# Predictions of a model fitted to DFT for materials that may not exist (not simulated directly)

Crystal; Symmetry; System; Method; Remark; Result
P-6m2 WN(10-10) on Pnma LaInO3(110); -; -; ML-r²SCAN+rVV10 with HSE06 band edges; this method failed a lab check; electron Schottky barrier 1.23 eV
Pd; Fm-3m, no. 225; single arsenic impurity atom; ML-r²SCAN; -; solution energy relative to the elemental solute -0.95 eV
La2O6TiZn; P21/c, no. 14; -; ML-r²SCAN+rVV10; -; hole effective mass mh* 1.64 m_0
Cr2Ni2S5; P21/m, no. 11; -; ML-r²SCAN+rVV10; -; heat of formation -0.75 eV per atom
KGaTe2; C2/c; -; ML-r²SCAN+rVV10; -; me* 0.49 m_0
ErBi/BeTe(110) stack; -; -; ML-r²SCAN; -; specific interfacial energy -0.19 J m-2
F-43m GaP(110) on P-3m1 Tm2O2S(01-11); -; -; ML-r²SCAN+rVV10; this method failed a lab check; separation work 0.67 J m-2
glassy SiYTiOx (Si:Y:Ti = 77:12:11); -; -; ML-r²SCAN with HSE06's shift; "a learned potential made the glass; this method failed a lab check"; estimated Eg (Tauc) 4.80 eV
amorphous As74Ta13Ti13 oxide; -; -; an ML model of a learned potential; -; ρ_mass 4.13 g/cm3
β-Al0.75Ga1.25O3/β-Al2O3 on β-Ga2O3(010); -; -; an ML model of a dielectric-dependent hybrid + spin-orbit coupling; this method failed a lab check; band offset CBM(β-Al2O3) − CBM(β-Al0.75Ga1.25O3) 1.27 eV
Rb2Tl2PdO6; Pnma; -; ML-r²SCAN; -; hole effective mass mh* 3.3 m_0
Sr4Mg4BeHgS10; I-4m2; Be on S's site; ML-DD-RSH-CAM; further charges may be stable; (0/-) thermodynamic transition level above the valence band edge 3.05 eV
Fe5Pt8Sr; C2/m, no. 12; (71-1) surface; ML-r²SCAN; -; surface energy σ 1.60 J m-2
Ge(110)/TiO2(101) [I41/amd] heterostructure; -; -; ML-r²SCAN+rVV10 with HSE06 band edges; -; band offset VBM(Ge) − VBM(TiO2) 3.33 eV
Ag2BaSnS4(001)/Mg3Sb2(10-11) heterostructure; -; -; ML-r²SCAN+rVV10 with HSE06 band edges; -; band offset VBM(Ag2BaSnS4) − VBM(Mg3Sb2) -0.81 eV
Pt5Ga4; P63/mcm; neutral Pt vacancy, Pt-rich; ML-r²SCAN; -; E_form 0.91 eV
EuPdZn; Pnma; (010) surface; an ML model of the study of adsorption in HSE06+D4 (starting from r²SCAN's structures); -; energy of adsorption of OH from the D4-corrected HSE06 hybrid functional -1.73 eV
La6NbO12; R-3, no. 148; -; ML-r²SCAN; -; plasma frequency 0.64 eV
AsPSnZn; Cc, no. 9; -; ML-r²SCANh; -; ion-clamped dielectric constant 10.9
Al8CuLa2O16; P21/c, no. 14; (Cu_La + La_Cu) defect complex, charge: 0; ML-r²SCAN; -; antisite pair formation energy (nearby sites) 3.07 eV
TiN(110)/1L-PtSe2 contact; -; -; ML-r²SCAN+rVV10; -; Wad (unrelaxed) 1.72 J m-2
NaI(100) deposited on TcP3(100); -; -; ML-r²SCAN+rVV10; this method failed a lab check; separation work 0.38 J m-2
As6Pb5; P-3m1, no. 164; -; ML-r²SCAN; -; compression modulus 32.0 GPa
AgCs7Pb8; Pa-3, no. 205; -; ML-r²SCAN+rVV10; -; estimated band-gap energy 1.03 eV